Machine-learning estimates, not calculations

ML-HSE06 predicts that C on S's site next to interstitial Cr in 2H-MoS2 [P63/mmc] has a pair binding energy for neutral defects (isolated defects minus complex) of 2.86 eV. ML-HSE06 predicts that Ag on Al's site next to Na on Al's site in zinc-blende AlAs [F-43m] has a pair binding energy for Ag_Al⁻² + Na_Al⁻² → (Ag_Al-Na_Al)⁻⁴ (isolated defects minus complex) of -1.21 eV. ML-estimated HSE06 predicts that Nb migration by the vacancy mechanism in GeO2 [P42/mnm] (rutile, on Ge's site, paired with a vacancy of Ge, charge -3) has a migration barrier of 3.16 eV. ML-estimated HSE06 predicts that P substituting for Si paired with the N interstitial (P_Si–Nᵢ) in alpha-quartz O₂Si [P3₂21] has a pair binding energy for P_Si⁺¹ + Nᵢ⁰ → (P_Si-Nᵢ)⁺¹ (isolated defects minus complex) of 0.25 eV. ML-estimated HSE06 gives Ba substituting for Hf paired with K substituting for Hf (Ba_Hf–K_Hf) in monoclinic HfO₂ a pair binding energy for Ba_Hf⁰ + K_Hf⁰ → (Ba_Hf-K_Hf)⁰ (isolated defects minus complex) of 1.95 eV. surrogate HSE06 gives Mg on Ga's site next to interstitial Cl in β-Ga2O3 [C2/m] a pair binding energy for Mg_Ga⁻¹ + Clᵢ⁰ → (Mg_Ga-Clᵢ)⁻¹ (isolated defects minus complex) of 0.44 eV. surrogate HSE06 gives W on Al's site next to Zr on Al's site in alpha-Al2O3 [R-3c] (remark: shallow levels aren't counted) a (+4/+3) transition level below the conduction band of 6.16 eV. estimated HSE06 gives As substituting for In paired with the F interstitial (As_In–Fᵢ) in zinc blende InP [F-43m] a pair binding energy for As_In⁰ + Fᵢ⁻¹ → (As_In-Fᵢ)⁻¹ (isolated defects minus complex) of 0.34 eV. estimated HSE06 predicts that Te substituting for As paired with the Mn interstitial (Te_As–Mnᵢ) in ZB AsGa has a pair binding energy for Te_As⁺¹ + Mnᵢ⁰ + e⁻ → (Te_As-Mnᵢ)⁰ (isolated defects minus complex) of 0.08 eV. ML-predicted HSE06 predicts that In substituting for Sn paired with Te substituting for O (In_Sn–Te_O) in rutile O₂Sn [P4₂/mnm] has a pair binding energy for Fermi level at the valence band maximum (isolated defects minus complex) of 2.34 eV. ML-HSE06 gives As substituting for In paired with Si substituting for Ga (As_In–Si_Ga) in monoclinic GaInO₄Zn [P2/m] (alloy with ordered site occupancy) (remark: shallow levels aren't counted) a (+3/+1) transition level above the valence band of 2.23 eV. ML-predicted HSE06 gives Se substituting for C paired with the C vacancy (Se_C–V_C) in 4H-CSi [P6₃mc] a pair binding energy for Se_C⁰ + V_C⁰ → (Se_C-V_C)⁰ (isolated defects minus complex) of 2.84 eV.